Machine-learning estimates, not calculations

Task: estimate the ML-HSE06 result for the Al_{Si}–Sc_{Si} complex in Si2N2O (Cmc2_1, no. 36).
Answer: binding energy (positive if they attract) (between neutral defects) 0.49 eV

Task: estimate the estimated HSE06 result for the Cu_{i}–N_{i} complex in wurtzite GaN.
Answer: binding energy (positive if they attract) (between neutral defects) 2.24 eV

Task: estimate the ML-HSE06 result for Se on Si's site next to interstitial Na in diamond cubic Si (Fd-3m).
Answer: binding energy (positive if they attract) (Se_Si(+1) + Na_i(+1) → Se_Si–Na_i(+2)) -0.21 eV

Q: What does estimated r2SCAN give for C migration by the vacancy mechanism in Cu (Fm-3m) (fcc, on Cu's site, paired with a vacancy of Cu)?
A: The migration barrier is 1.01 eV.

Q: What does ML-predicted HSE06 give for Mg on Si's site next to Sb on Si's site in beta-Si3N4 (P63/m)?
A: The binding energy (positive if they attract) (Fermi level at the conduction band's bottom) is -1.48 eV.

Task: estimate the ML-predicted HSE06 result for the Li_{Ga}–Nb_{Ga} complex in zinc blende GaAs (remark: shallow levels aren't counted).
Answer: transition level above valence band (0/-1) 0.94 eV

Q: What does surrogate HSE06 give for Sc on Al's site next to W on Al's site in wurtzite AlN (P63mc)?
A: The binding energy (positive if they attract) (Sc_Al(0) + W_Al(+3) → Sc_Al–W_Al(+3)) is -0.04 eV.

Task: estimate the ML-estimated HSE06 result for the C_{Hf}–In_{Hf} complex in m-HfO2 (remark: shallow levels aren't counted).
Answer: transition level below conduction band (-3/-5) 0.45 eV

Q: What does surrogate HSE06 give for the Sb_{Si}–Sn_{C} complex in 4H-SiC?
A: The binding energy (positive if they attract) (Fermi level at the valence band's top) is -0.87 eV.

Q: What does estimated HSE06 give for the V_{Ge}–Li_{i} complex in zinc blende SiGe (atomically ordered alloy) (remark: shallow levels aren't counted)?
A: The transition level above valence band (-1/-2) is 0.74 eV.

Task: estimate the ML-HSE06 result for the Cr_{i}–Cu_{i} complex in ZnTe (F-43m, no. 216).
Answer: binding energy (positive if they attract) (between neutral defects) 0.37 eV

Task: estimate the ML-estimated HSE06 result for Si on C's site next to Sn on C's site in C (Fd-3m) (remark: shallow levels aren't counted).
Answer: transition level above valence band (+1/0) 1.18 eV